All results below come from a machine-learned surrogate that estimates what the named method would give; none is a calculation or measurement. Some random noise has been added.

In this work, the segregation energy (final minus initial energy as the dopant leaves the semiconductor interior for the best interface site) for a single carbon atom replacing Si at the Si (001) face beneath a layer of IrSn (remark: an idealized interface) at the ML-estimated DFT-r2SCAN level is -0.61 eV.
Here the binding energy (positive if they attract) (between neutral defects) for Bi on Si's site next to Ti on Si's site in diamond cubic Si (Fd-3m) is given by ML-estimated DFT-HSE06 as 1.18 eV.
For the segregation energy (negative when the best interface site is more stable than a site inside the semiconductor) of an interstitial platinum atom at the interface that Ge (111) forms with Ni3Ge (remark: an idealized interface), ML-estimated DFT-r2SCAN yields about -1.1 eV.
If ML-estimated r²SCAN+rVV10 is used for Cu (111) deposited over an amount of boron equivalent to 0.17 ML on Sr-terminated SrZrO3 (101) (orthorhombic perovskite type) (remark: this method failed a lab check: a work of adhesion's change between two substrates), the resulting relaxed work of separation (cost per unit area of detaching the film, with the impurity on the more favourable face) is about 1.83 J/m^2.
The segregation energy (final minus initial energy as the dopant leaves the semiconductor interior for the best interface site) that ML-estimated DFT-r2SCAN assigns to one tellurium atom in place of a host Si atom at the buried interface of ErAu-covered Si (111) (remark: an idealized interface) is -1.6 eV.
According to ML-estimated DFT-r2SCAN, the interfacial work of separation for a layer of CuAu (101) on a substrate of Nb2C (01-11) (anti-CdI2 type) with a sheet density of 9.4e14 phosphorus atoms per cm² sandwiched between them (remark: not checked against measurements) equals 1.15 J/m^2.
Based on ML-estimated DFT-HSE06, the Eb (neutral defects, positive if bound) for the Br-Pt pair (Br_Si–Pt_i) in diamond cubic Si (Fd-3m) is estimated at about 2.0 eV.
The entry for TiAl (101)/NiGe (111) (MnP type) with an amount of oxygen equivalent to 0.39 ML between film and substrate (remark: this method has passed no lab check, and failed one on pairs that react) records the ML-estimated r²SCAN+rVV10 relaxed adhesion energy (work per area to split the interface, minimized over which surface keeps the impurity) as 1.63 J/m^2.
Our ML-estimated DFT-r2SCAN estimate of the relaxed film-substrate work of separation for Cr (110) deposited over 11.2 hydrogen atoms per square nanometre on NiGe (011) (MnP type) (remark: not checked against measurements) is 1.68 J/m^2.
For interstitial hydrogen at the boundary between Si (110) and a film of Pt2Si (remark: an idealized interface), ML-estimated DFT-r2SCAN gives the segregation energy per dopant atom as -0.5 eV.
If you need the interfacial dopant segregation energy for the YH2/Si (001) interface with the Au_i defect (remark: an idealized interface), ML-estimated DFT-r2SCAN gives about -1.3 eV.
Within ML-estimated DFT-HSE06, the interstitial detachment energy (cost of moving the added interstitial far from the cluster, all species neutral) for an interstitial tungsten atom bound to a cluster of four Mg substituted next to a vacancy in silicon-I comes to about 2.5 eV.
Evaluating the segregation energy per atom (most stable interface position minus a position inside the semiconductor) for an interface between Co and SiGe (110) containing nitrogen at an interstitial site (remark: an idealized interface) with ML-estimated DFT-r2SCAN gives -1.0 eV.
With ML-estimated DFT-r2SCAN, the interface segregation energy for antimony substituting for Si placed at the TiGe2-on-Si (111) interface (remark: an idealized interface) is about -0.8 eV.
If you need the relaxed work of separation (cost per unit area of detaching the film, with the impurity on the more favourable face) for Au (001) in contact with IrO2 (110) (rutile type) across an interface containing oxygen at an areal density of 8.8 nm^-2 (remark: not checked against measurements), ML-estimated DFT-r2SCAN gives 1.4 J/m^2.
ML-estimated DFT-r2SCAN puts the interface segregation energy (referenced to the dopant inside the semiconductor, negative if the best interface site attracts it) for gallium occupying one Ge site at an interface site in the TiIr/Ge (001) stack (remark: an idealized interface) at -0.6 eV.
As for the Znᵢ-Feᵢ complex in zircon (ZrSiO₄), the E_bind (energy released on pairing) for neutral defects with ML-estimated DFT-HSE06 comes out at -0.3 eV.
As for Sn (100) deposited over fluorine at a dose of 9.2e14 cm^-2 on Al2O3 (100) (β-gallia structure) (remark: this method failed a lab check: a work of adhesion's change between two substrates), the relaxed separation energy per unit area with ML-estimated r²SCAN+rVV10 comes out at 0.55 J/m^2.
